Y0.5La0.5AlO3/CaSnO3 heterojunction (substrate: SrTi0.75Ge0.25O3(001)) by an ML model of a dielectric-dependent hybrid+SOC (remark: this method failed a lab check) -> CBM of CaSnO3 relative to La0.5Y0.5AlO3 -2.19 eV
BiScO3/BaSnO3 on NaTa0.5Nb0.5O3(001) by an ML model of a dielectric-dependent hybrid+SOC (remark: this method failed a lab check) -> CBM of BaSnO3 relative to BiScO3 -1.34 eV
β-AlIn0.5Ga0.5O3/β-Al1.25In0.25Ga0.5O3 on β-Al0.5In0.25Ga1.25O3(010) by an ML model of a dielectric-dependent hybrid+SOC (remark: this method failed a lab check) -> CBM of β-Al1.25In0.25Ga0.5O3 relative to β-AlIn0.5Ga0.5O3 0.70 eV
CaHfO3/SrHfO3 on SrTiO3(001) by an ML model of a dielectric-dependent hybrid+SOC (remark: this method failed a lab check) -> CBM of SrHfO3 relative to CaHfO3 -0.45 eV
β-Al0.25In0.25Ga1.5O3/β-In0.5Al1.5O3 heterojunction (substrate: β-Ga2O3(010)) by an ML model of a dielectric-dependent hybrid+SOC (remark: this method failed a lab check) -> CBM of β-Al1.5In0.5O3 relative to β-Al0.25In0.25Ga1.5O3 0.82 eV
PbTiO3/LaSc0.75Al0.25O3 heterojunction (substrate: NdScO3(001)) by an ML model of a dielectric-dependent hybrid+SOC (remark: this method failed a lab check) -> CBM of LaAl0.25Sc0.75O3 relative to PbTiO3 2.85 eV
Pb0.5Sr0.5SnO3/SrSnO3 heterojunction (substrate: CaZrO3(001)) by an ML model of a dielectric-dependent hybrid+SOC (remark: this method failed a lab check) -> CBM of SrSnO3 relative to Sr0.5Pb0.5SnO3 -0.09 eV
β-Al1.25In0.25Ga0.5O3/β-In0.25Al0.75GaO3 heterojunction (substrate: β-Ga2O3(−201)) by an ML model of a dielectric-dependent hybrid+SOC (remark: this method failed a lab check) -> CBM of β-Al0.75In0.25GaO3 relative to β-Al1.25In0.25Ga0.5O3 -0.25 eV